Surrogate-model predictions

1. 3C-SiC [F-43m], Ge_Si-S_C complex: ML-HSE06 defect-pair binding energy for Ge_Si(0) + S_C(+2) → Ge_Si–S_C(+2) -0.09 eV